Machine-learning estimates, not calculations

surrogate r2SCAN+rVV10 gives the NbRu (101)/AgBr (100) interface (remark: this method failed a lab check: work of separation) a work of separation of 1.75 J/m².
surrogate r2SCAN+rVV10 predicts that the Mo3Si (100)/FeSi (100) interface (remark: this method failed a lab check: work of separation) has a work of separation of 4.23 J/m².
surrogate r2SCAN+rVV10 gives the Nb2Se (100)/ScAl3 (110) interface a work of separation of 1.79 J/m².
surrogate r2SCAN+rVV10 gives Im-3m Fe(111) on Pm-3n W(111) a work of separation of 6.39 J/m².
surrogate r2SCAN+rVV10 gives the AlP (100)/hexagonal CuAlO2 (10-10) interface a work of separation of 1.18 J/m².
surrogate r2SCAN+rVV10 predicts that Pm-3m RuAl(100) on Pnma CaSc2O4(001) (remark: this method failed a lab check: work of separation) has a work of separation of 1.99 J/m².
surrogate r2SCAN+rVV10 gives the Ag2SeO4 (011)/Ba2ZrS4 (001) interface a work of separation of 0.95 J/m².
surrogate r2SCAN+rVV10 predicts that the ScSi (111)/cubic C (100) interface (remark: this method failed a lab check: work of separation) has a work of separation of 3.54 J/m².
surrogate r2SCAN+rVV10 predicts that the CuSe2 (001)/Fe (110) interface has a work of separation of 2.68 J/m².
surrogate r2SCAN+rVV10 gives I41/amd Mo2N(001) on P6/mmm YGa2(0001) a work of separation of 2.56 J/m².
surrogate r2SCAN+rVV10 gives Cmcm ZrSi2(021) on P6222 NbGe2(10-11) a work of separation of 2.61 J/m².
surrogate r2SCAN+rVV10 gives the ZrTe (10-11)/PtCoO2 (01-12) interface a work of separation of 2.87 J/m².
surrogate r2SCAN+rVV10 gives the ThN (111)/Pd2Si (11-21) interface a work of separation of 3.44 J/m².
surrogate r2SCAN+rVV10 gives P-3m1 Ti2O(10-10) on I41/amd YPO4(110) (remark: this method failed a lab check: work of separation) a work of separation of 1.94 J/m².
surrogate r2SCAN+rVV10 gives the Ru (10-11)/LaRu2 (100) interface a work of separation of 4.08 J/m².
surrogate r2SCAN+rVV10 gives the PtAl (111)/TlBiS2 (0001) interface (remark: this method failed a lab check: work of separation) a work of separation of 1.15 J/m².
surrogate r2SCAN+rVV10 gives the NiS (02-21)/Ba3SnO (110) interface a work of separation of 1.45 J/m².
surrogate r2SCAN+rVV10 gives I4/mmm Pt2Si(112) on Fm-3m YSe(100) a work of separation of 2.28 J/m².
surrogate r2SCAN+rVV10 predicts that P4/mmm TiAlN2(001) [rock salt (100)] on I4/mmm Ba2ZrO4(110) (remark: this method failed a lab check: work of separation) has a work of separation of 1.28 J/m².
surrogate r2SCAN+rVV10 gives the LaZn (110)/Co2Si (100) interface a work of separation of 3.84 J/m².
surrogate r2SCAN+rVV10 gives Fm-3m ThSe(100) on Fm-3m Th(110) a work of separation of 1.53 J/m².
surrogate r2SCAN+rVV10 gives the CeO2 (111)/Ca2AsI (0001) interface a work of separation of 0.17 J/m².
surrogate r2SCAN+rVV10 predicts that the Cu6Sn5 (100)/Nb3Ge (110) interface has a work of separation of 3.53 J/m².
surrogate r2SCAN+rVV10 gives the IrO2 (110)/DyNiSb (100) interface (remark: this method failed a lab check: work of separation) a work of separation of 3.37 J/m².